Values estimated by a neural network for real and hypothetical materials:

Task: estimate the ML-r2SCAN+rVV10 with HSE06 band edges result for interstitial H in Hg4BeSe5 (space group I-4) (remark: further charges may be stable).
Answer: ε(0/+) − E_v 0.61 eV

Task: estimate the ML-r2SCAN with HSE06 band edges result for a vanadium substitutional on Ti in NaCuTiS3 (space group Pnma) (remark: further charges may be stable).
Answer: ε(0/+) − E_v 0.21 eV

Task: estimate the ML-r2SCAN+rVV10 with HSE06 band edges result for Zr on Cd's site in Cd3BeSe4 (space group P-43m) (remark: further charges may be stable).
Answer: ε(0/+) − E_v 1.93 eV

Q: What does ML-hybrid DFT (HSE06) give for an O substitutional on C in B4C (boron carbide) (space group R-3m) (remark: further charges may be stable)?
A: The ε(0/+) − E_v is 0.85 eV.

Task: estimate the ML-r2SCAN with HSE06 band edges result for antisite Y on the Cu sublattice in SrYCuSe3 (space group Pnma) (remark: further charges may be stable).
Answer: ε(0/+) − E_v 1.77 eV

Q: What does ML-r2SCAN with HSE06 band edges give for a Tm substitutional on Zn in Cd4ZnS5 (space group R3m) (remark: further charges may be stable; 4f levels left out)?
A: The ε(0/+) − E_v is 2.15 eV.

Task: estimate the ML-r2SCAN with HSE06 band edges result for a Mg substitutional on O in Ca2Gd3Cu3Ni4O10 (space group R-3m) (remark: further charges may be stable).
Answer: ε(0/+) − E_v 1.30 eV

Task: estimate the ML-r2SCAN with HSE06 band edges result for a Br substitutional on S in IrSbS (space group Pbca) (remark: further charges may be stable).
Answer: ε(0/+) − E_v 1.81 eV

Q: What does ML-r2SCAN+rVV10 with HSE06 band edges give for antisite Se on the Hg sublattice in Hg3BeSe4 (space group P-43m) (remark: further charges may be stable)?
A: The ε(0/+) − E_v is 0.30 eV.

Q: What does ML-r2SCAN with HSE06 band edges give for Cr on Al's site in In3AlO6 (space group R-3) (remark: further charges may be stable)?
A: The ε(0/+) − E_v is 1.78 eV.

Task: estimate the ML-r2SCAN+rVV10 with HSE06 band edges result for a F substitutional on S in NbS3 (niobium trisulfide) (space group P-1) (remark: further charges may be stable).
Answer: ε(0/+) − E_v 0.36 eV

Q: What does ML-hybrid DFT (HSE06) give for interstitial Ba in BaZnP2O7 (space group P-1) (remark: further charges may be stable)?
A: The ε(0/+) − E_v is 4.49 eV.

Task: estimate the ML-hybrid DFT (HSE06) result for a B substitutional on Si in Cd2SnSiP4 (space group I-4) (remark: further charges may be stable).
Answer: ε(0/+) − E_v 0.18 eV

Q: What does ML-hybrid DFT (HSE06) give for a vacant N site in Mn(NH2)2 (space group P4_2/nmc) (remark: further charges may be stable)?
A: The ε(0/+) − E_v is 1.62 eV.

Task: estimate the ML-r2SCAN with HSE06 band edges result for a Cl substitutional on O in Sr3(PO4)2 (strontium phosphate) (space group R-3m) (remark: further charges may be stable).
Answer: ε(0/+) − E_v 4.91 eV

Task: estimate the ML-hybrid DFT (HSE06) result for interstitial Si in BaSiN2 (space group Pna2_1) (remark: further charges may be stable).
Answer: ε(0/+) − E_v 2.43 eV